1. RhCuGa6Sr2(11-22) surface in P312, #149: ML-r²SCAN WF 3.61 eV
2. Ti3Sm2O9 in Pba2, #32: ML-r2SCAN+rVV10 conduction-band effective mass 1.47 m_e
3. GeSi2As3 in Cm, #8, Sb at the Ge position: ML-r2SCAN with HSE06 band edges (remark: further charges may be stable) (1+/0) thermodynamic transition level above the valence band edge 0.90 eV
4. β-Al0.5In0.5GaO3/β-Al0.75In0.25GaO3 on β-Al0.25In0.25Ga1.5O3(010): an ML model of a dielectric-dependent hybrid + SOC (remark: this method failed a lab check) Ec(β-Al0.75In0.25GaO3) - Ec(β-Al0.5In0.5GaO3) 0.59 eV
5. Co2LaSiC in Cmcm, #63: ML-r²SCAN intraband plasma frequency 2.52 eV
6. In0.75Al0.25As/InP0.75Sb0.25 on InP(001): ML-HSE06 + SOC (remark: this method failed a lab check) Ev(In0.75Al0.25As) - Ev(InP0.75Sb0.25) -0.24 eV
7. PoMoS4 in Amm2, #38, neutral vacancy on the Mo sublattice, Mo-rich: ML-r2SCAN+rVV10 energy of formation 6.04 eV
8. Ag2Nb4O11 in R-3c, neutral O vacancy, O-rich: ML-HSE06 energy of formation 4.03 eV